These calculated values have been blurred a little, so none is exact

{"compound": "Y2O3", "system": "Ga_Y bound to a nearest-neighbour Y vacancy in the -3 charge state, bixbyite", "method": "approximate r2SCAN", "activation energy for migration (in all three dimensions) [eV]": 2.57}
{"compound": "beta-Si3N4", "system": "V_N defect paired with one Si atom in place of a host N atom at nearest-neighbour distance", "method": "approximate HSE06", "remark": "Si_N–v_N(-4) may not be converged; at or just beyond a band edge in HSE06", "-3/-4 level, VBM-referenced [eV]": 5.93}
{"compound": "cubic diamond (C)", "system": "Al_C-V_C pair", "method": "approximate HSE06", "+1/0 transition level relative to the CBM (downward) [eV]": 4.97}
{"compound": "Ge", "system": "-1 state of the P_Ge-V_Ge pair, diamond-cubic", "method": "approximate r2SCAN", "remark": "At the lowest form or the saddle a carrier is only weakly bound, and spreads over much of the supercell", "migration barrier (in all three dimensions) [eV]": 1.29}
{"compound": "GaP", "space_group": "F-43m", "system": "Ca migration by the interstitial mechanism, zinc-blende, charge +2", "method": "approximate HSE06", "migration enthalpy (in all three dimensions) [eV]": 1.97}
{"compound": "monoclinic HfO2", "system": "La atom occupying a Hf site next to W in place of one Hf atom", "method": "approximate HSE06", "transition level above valence band (-1/-2) [eV]": 5.3}
{"compound": "Hf0.5Zr0.5O2 in hafnia's polar orthorhombic form, with Hf and Zr in alternate (001) planes", "system": "Mg-on-Hf substitution as a nearest neighbour of substitutional Al on the Hf site", "method": "approximate HSE06", "remark": "the host may rearrange around Al_Hf–Mg_Hf(0); the host may rearrange around Mg_Hf(0)", "neutral complex dissociation energy [eV]": 1.81}
{"compound": "AlN", "space_group": "P63mc", "system": "0 state of Pt atom at an interstitial site, wurtzite", "method": "approximate HSE06", "energy barrier for diffusion (excluding formation) (within the (0 0 1) plane) [eV]": 1.24}
{"compound": "rutile TiO2", "system": "Mg occupying one Ti site paired with one Mg atom in place of a host Ti atom at nearest-neighbour distance", "method": "approximate HSE06", "remark": "sensitive to the host's soft mode; the host may rearrange around Mg_Ti–Mg_Ti(0)", "neutral complex dissociation energy [eV]": 1.45}
{"compound": "zinc-blende SiGe", "system": "interstitial fluorine beside substitutional tin on the germanium sublattice, an ordered alloy", "method": "approximate HSE06", "remark": "Sn_Ge(0) can rearrange into a lower defect; F_i can rearrange into a lower defect", "defect-pair binding energy for Sn_Ge(0) + F_i(-1) → Sn_Ge–F_i(-1) [eV]": -0.09}
{"compound": "alpha-Al2O3", "system": "Mg in place of one Al atom next to Zr substituting for Al", "method": "approximate HSE06", "neutral-state association energy [eV]": 5.73}
{"compound": "alpha-quartz SiO2", "system": "complex of Hf at a Si site and substitutional Mg on the Si sublattice", "method": "approximate HSE06", "remark": "the host may rearrange around Hf_Si–Mg_Si(0); the host may rearrange around Mg_Si(0)", "stabilization energy of the pair in Hf_Si(0) + Mg_Si(0) → Hf_Si–Mg_Si(0) [eV]": 1.82}
{"compound": "ZnO", "space_group": "P63mc", "system": "migration of interstitial H, wurtzite, charge +1", "method": "approximate r2SCAN", "diffusion barrier (in all three dimensions) [eV]": 1.25}
{"compound": "CaF2", "system": "He on interstitial sites in charge state 0, fluorite-type", "method": "approximate r2SCAN", "energy barrier for diffusion (excluding formation) (in all three dimensions) [eV]": 1.9}
{"compound": "4H-SiC", "system": "1NN complex of one Ga atom in place of a host Si atom with the Cl-on-C substitution", "method": "approximate HSE06", "complex binding energy, Cl_C(+3) + Ga_Si(-1) → Cl_C–Ga_Si(+2) [eV]": 2.13}
{"compound": "CuAu-I ordered InGaAs2", "space_group": "P-4m2", "system": "V_In defect adjacent to one Si atom in place of a host Ga atom, an ordered alloy", "method": "approximate HSE06", "remark": "Si_Ga–v_In(-2) can rearrange into a lower defect; Si_Ga–v_In can rearrange into a lower defect; v_In can rearrange into a lower defect", "Fermi-level-dependent binding energy at the conduction band's bottom [eV]": 0.53}